Surrogate-model predictions for real and hypothetical materials (not first-principles results)

Rb3InSi5O12(OH)2 (C2221) by ML-r2SCAN -> CBM effective mass 0.52 m0
ScCrTeO6 (No. 102) by ML-r2SCAN+rVV10 -> CBM effective mass 0.97 m0